Q: What does ML-r2SCAN+rVV10 give for Si0.68B0.32 glass (ρ = 2.450 g/cm³) (remark: a learned potential made the glass)?
A: The elastic modulus (E) is 146 GPa.

Task: estimate the ML-r2SCAN result for CoCr2La3Si6 [Pnma].
Answer: B0 92 GPa

Q: What does ML-r2SCAN with HSE06 band edges give for the Ir_{Si} defect in Si [Fd-3m] (remark: further charges may be stable)?
A: The (1+/0) CTL above the VBM is 0.38 eV.

Task: estimate the ML-r2SCAN with HSE06's shift result for amorphous In50Zn41W9 oxide (remark: a learned potential made the glass; this method failed a lab check).
Answer: estimated band gap energy by the Tauc method 2.61 eV

Q: What does ML-r2SCAN give for the LiPdSi2Y(1 1 0) surface [I-4m2]?
A: The vacuum work function is 3.53 eV.

Q: What does ML-r2SCAN give for Sc3BiO7 [I41/a]?
A: The directionally averaged lattice thermal conductivity κl at 300 K for a monoisotopic composition (Peierls–Boltzmann equation, r2SCAN) is 2.66 W/(m·K).

Q: What does ML-r2SCAN give for SiO2/HfO2 (amorphous, oxide dipole layer with Yb/Ce = 75/25) (remark: a learned potential made the glass; this method failed a lab check; the HfO2 is largely crystalline)?
A: The threshold voltage shift ΔVth is -0.298 V.

Q: What does ML-r2SCAN+rVV10 give for hexagonal Ru(10-11) on wurtzite-stannite Cu2HgSiS4(010) (remark: this method failed a lab check)?
A: The work per unit area to separate the interface into two free surfaces is 2.15 J m-2.